crystal, space group, case, functional, remark, result
amorphous Sr79Se21 oxynitride with 12% N, -, -, an ML model of a learned potential, -, ρ 4.2 g/cm³
Au3Zr electrode on a-Al2O3, -, -, ML-DFT-r2SCAN, a learned potential made the glass, unrelaxed W_sep 1.4 J/m2
calcium thiocyanate (Ca(SCN)2), C2/c, "neutral V_Ca defect, calcium chemical potential at its upper limit", ML-DFT-r2SCAN, -, E_form 8.6 eV
Zr in Al at 500 K, -, -, ML-DFT-r2SCAN, -, free energy of grain boundary segregation -0.5 eV